Ag2Y6Se5S5 in Cm; ML-r2SCAN meta-GGA; zero-point energy 28.8 meV atom⁻¹
U2ZrS5 in C2/c; ML-r2SCAN meta-GGA; zero-point energy 34.4 meV atom⁻¹
Cr4AlS8 in F-43m; ML-r2SCAN meta-GGA; zero-point energy 45.4 meV atom⁻¹
TaAl3Te2S2 in Cmm2; ML-r2SCAN meta-GGA; zero-point energy 40.6 meV atom⁻¹
Np2CsO7 in P2/m; ML-r2SCAN meta-GGA; zero-point energy 55.7 meV atom⁻¹
RbLi4Ta4NbBr4O13 in P-3; ML-r2SCAN+rVV10; zero-point energy 60.8 meV atom⁻¹
AgLaBaS3 in Pm-3; ML-r2SCAN+rVV10; zero-point energy 27.7 meV atom⁻¹
Ru4Ca4O11 in P1; ML-r2SCAN meta-GGA; zero-point energy 60.3 meV atom⁻¹
K6TeO6 in R-3; ML-r2SCAN meta-GGA; zero-point energy 47.1 meV atom⁻¹
MoLi2O4 in Fddd; ML-r2SCAN meta-GGA; zero-point energy 71.7 meV atom⁻¹
Na2ZnGeO4 in Pna21; ML-r2SCAN meta-GGA; zero-point energy 61.7 meV atom⁻¹
WMnK3O8 in R3m; ML-r2SCAN meta-GGA; zero-point energy 62.9 meV atom⁻¹